1. BaSrIn2 (space group Pmm2), neutral Sr vacancy, Sr-rich: ML-r²SCAN defect formation enthalpy ΔH_f 1.85 eV
2. Pt2WTe4 (space group I-43m), neutral Pt vacancy, Pt-rich: ML-r²SCAN defect formation enthalpy ΔH_f 1.49 eV
3. Zn2Ge5N8 (space group P21/m), neutral N vacancy, N-rich: ML-r²SCAN defect formation enthalpy ΔH_f 2.01 eV
4. GaPO4 (space group C2/m), neutral P vacancy, P-rich: ML-r²SCAN defect formation enthalpy ΔH_f 12.70 eV
5. Mg-Ga-Sn compound MgGaSn₄ (space group P2₁/c), neutral v_{Mg} defect, Mg-rich: ML-r²SCAN defect formation enthalpy ΔH_f 0.89 eV
6. AlTi17O36 (space group I-4m2), neutral O vacancy, O-rich: ML-r²SCAN defect formation enthalpy ΔH_f -0.24 eV
7. silver mercury ruthenium oxide (Ag₃HgRu₄O₁₂) (space group R3m), neutral v_{O} defect, O-rich: ML-r²SCAN defect formation enthalpy ΔH_f 1.90 eV
8. La2O3 (space group I-43d), neutral O vacancy, O-rich: ML-r²SCAN defect formation enthalpy ΔH_f 6.39 eV